Machine-learning estimates, not calculations

Calculations on a film of Hf3Si2(110) on Pt3Si(11-1) with ML-estimated r2SCAN+rVV10 yield a work of separation of 5.23 J/m².

Calculations on a film of PtTe2(0001) on ZrTe2(0001) with ML-estimated r2SCAN+rVV10 yield a work of separation of 0.41 J/m².

Calculations on a film of TaO2(110) on Ta2Ni(110) with ML-estimated r2SCAN+rVV10 yield a work of separation of 3.29 J/m².

With ML-estimated r2SCAN+rVV10, we obtain for a film of BaBr2(100) on CsAu(110) a work of separation of 0.34 J/m².

Calculations on a film of Au(100) on NdSb(100) with ML-estimated r2SCAN+rVV10 yield a work of separation of 1.73 J/m².

With ML-estimated r2SCAN+rVV10, we obtain for a film of SrMg(110) on TmAu(110) a work of separation of 1.57 J/m².

Calculations on P63/mmc Cd(10-11) on Fm-3m Th(100) with ML-estimated r2SCAN+rVV10 yield a work of separation of 2.06 J/m².

With ML-estimated r2SCAN+rVV10, we obtain for a film of TiAl(110) on Mg(10-10) a work of separation of 1.88 J/m².

With ML-estimated r2SCAN+rVV10, we obtain for TiN(001) on top of B-terminated ZrB2(0001) (aluminium diboride structure) (remark: this method has passed no lab check, and failed one on pairs that react) a work of separation of 2.79 J/m².

Calculations on Ba(110) on VSi2(0001) (C40 structure) with ML-estimated r2SCAN+rVV10 (remark: this method has passed no lab check, and failed one on pairs that react) yield a work of separation of 1.82 J/m².

With ML-estimated r2SCAN+rVV10, we obtain for a film of Co2Si(100) on HfRu(100) a work of separation of 5.95 J/m².

With ML-estimated r2SCAN+rVV10, we obtain for a film of AlP(110) on ZrSe3(001) a work of separation of 0.37 J/m².

With ML-estimated r2SCAN+rVV10, we obtain for a film of Th(100) on TaIrTe4(001) a work of separation of 1.45 J/m².

With ML-estimated r2SCAN+rVV10, we obtain for a film of NbC(100) on Mo5Si3(101) a work of separation of 2.71 J/m².

With ML-estimated r2SCAN+rVV10, we obtain for a film of Rh(110) on Ru(10-10) a work of separation of 4.81 J/m².

With ML-estimated r2SCAN+rVV10, we obtain for a film of CoPt(001) on NbB(111) a work of separation of 4.56 J/m².

Calculations on P63/mmc Re(10-10) on Pm-3m RbCaF3(100) with ML-estimated r2SCAN+rVV10 (remark: this method failed a lab check: work of separation) yield a work of separation of 0.82 J/m².

Calculations on a film of NbPd3(001) on Bi2Al4O9(100) with ML-estimated r2SCAN+rVV10 (remark: this method failed a lab check: work of separation) yield a work of separation of 0.58 J/m².

Calculations on a film of Cu(110) on LiOH(001) with ML-estimated r2SCAN+rVV10 (remark: this method failed a lab check: work of separation) yield a work of separation of 0.54 J/m².

Calculations on a film of YN(100) on SnTe(100) with ML-estimated r2SCAN+rVV10 yield a work of separation of 0.68 J/m².

Calculations on Im-3m Ta(100) on Fm-3m RbBr(110) with ML-estimated r2SCAN+rVV10 (remark: this method failed a lab check: work of separation) yield a work of separation of 0.54 J/m².

Calculations on a film of ZrNi3(0001) on Fe2O3(0001) with ML-estimated r2SCAN+rVV10 (remark: this method failed a lab check: work of separation) yield a work of separation of 3.74 J/m².

With ML-estimated r2SCAN+rVV10, we obtain for Cmcm YGe3(010) on Pm-3n V3Si(110) a work of separation of 4.69 J/m².

With ML-estimated r2SCAN+rVV10, we obtain for a film of V2C(010) on BeS(110) (remark: this method failed a lab check: work of separation) a work of separation of 2.37 J/m².